* Cd0.25Mg0.75S0.1875Se0.8125/Mg0.1875Cd0.8125S heterostructure (substrate: Hg0.25Mg0.75Se(001)): ML-HSE06 + SOC (remark: this method failed a lab check) barrier height for holes going from the first layer to the second layer 0.01 eV
* AlSb0.875As0.125/CdTe0.1875Se0.8125 heterostructure (substrate: GaSb(110)): ML-HSE06 + SOC (remark: this method failed a lab check) barrier height for holes going from the first layer to the second layer 0.87 eV
* CdSe/In0.375Al0.5Ga0.125As0.9375P0.0625 on In0.125Ga0.875As(001): ML-HSE06 + SOC (remark: this method failed a lab check) barrier height for holes going from the first layer to the second layer -0.46 eV
* InSb/In0.25Al0.75As0.75Sb0.25 heterostructure (substrate: In0.25Al0.75Sb(001)): ML-HSE06 + SOC (remark: this method failed a lab check) barrier height for holes going from the first layer to the second layer 0.61 eV